Estimates from a network trained on simulations for materials that may not exist:

LiZn7Ni7AlO16 in R3m, (11-20) surface, from the bulk band edges by ML-HSE06 → ionization potential 6.08 eV
YP in P63mc, (11-20) surface, from the bulk band edges by ML-r²SCAN → ionization potential 4.28 eV
(221̄) magnesium molybdate surface in C2/c, from the bulk band edges by ML-r2SCAN+U → ionization potential 8.28 eV
(221) Cs₇SiAs₇SeS₁₄ surface in P1, from the bulk band edges by ML-r2SCAN+rVV10 → ionization potential 4.49 eV